Estimates for ideal, clean interfaces

cubic Nb (111) on cubic PrMg (111)
functional: ML-r2SCAN+rVV10
work per unit area to separate the interface into two free surfaces: 2.7 J m⁻²

trigonal CaMg2Bi2 (0001) on cubic InSb (111)A
functional: ML-r2SCAN+rVV10
work per unit area to separate the interface into two free surfaces: 0.9 J m⁻²

tetragonal Mo5Ge3 (101) on rhombohedral PdCoO2 (0001)
functional: ML-r2SCAN+rVV10
work per unit area to separate the interface into two free surfaces: 4.9 J m⁻²

Fd-3m LaPt2(111) on Pm-3m ZrIr3(111)
functional: ML-r2SCAN+rVV10
work per unit area to separate the interface into two free surfaces: 4.1 J m⁻²